Surrogate-model predictions

Task: estimate the ML-r²SCAN+rVV10 result for Cs2SnCl6(100)/LiCl(100).
Answer: work of separation 0.19 J/m2

Task: estimate the ML-r²SCAN+rVV10 result for P4/nmm InBi(001) on P4/mcc TaTe4(100).
Answer: work of separation 0.39 J/m2